amorphous Ga27Si18Se55 was studied in ML-r2SCAN+D3 (remark: a learned potential made the glass), where its ΔE_f equals -0.44 eV per atom.
amorphous Sb15Ge15Te70 was studied in ML-r2SCAN+D3 (remark: a learned potential made the glass), where its ΔE_f equals 0.04 eV per atom.
amorphous Sb30Se70 was studied in ML-r2SCAN+D3 (remark: a learned potential made the glass), where its ΔE_f equals -0.10 eV per atom.
amorphous Al₂O₃-Y₂O₃-Ta₂O₅-Ga₂O₃ (molar ratio 61:16:14:9) was studied in ML-r2SCAN (remark: a learned potential made the glass), where its ΔE_f equals -3.14 eV per atom.
Within ML-r2SCAN+D3, amorphous Si31Se43S26 (remark: a learned potential made the glass) is found to have a ΔE_f of -0.45 eV per atom.
amorphous Si₀.₅₇Al₀.₄₃O₀.₉₅N₀.₅₆ was studied in ML-r2SCAN (remark: a learned potential made the glass), where its ΔE_f equals -2.23 eV per atom.
Within ML-r2SCAN, amorphous SiO₂-La₂O₃-Y₂O₃ (molar ratio 74.2:21.4:4.4) (remark: a learned potential made the glass) is found to have a ΔE_f of -3.28 eV per atom.
Within ML-r2SCAN, amorphous Al₀.₅₃Sc₀.₂₁Si₀.₂₁Mg₀.₀₅O₁.₀₇N₀.₃₄ (remark: a learned potential made the glass) is found to have a ΔE_f of -2.69 eV per atom.